N4UZr3 (P2/c, monoclinic) was studied in ML-r²SCAN (remark: without LO-TO splitting), where its ω_max(Γ) equals 556 1/cm.